niobium chromium silicide NbCrSi4 [No. 12] | ML-r²SCAN | predicted VBM–CBM gap 0.0 eV
Ag(111)/lithium metasilicate-structured Li2SiO3(100) interface | ML-r2SCAN+rVV10 with HSE06 band edges | Schottky barrier height for electrons 3.7 eV